Formula	Space group	Functional	Shear modulus G [GPa]
Sr3SnO4(O2)	P21/c	ML-DFT-r2SCAN	47.1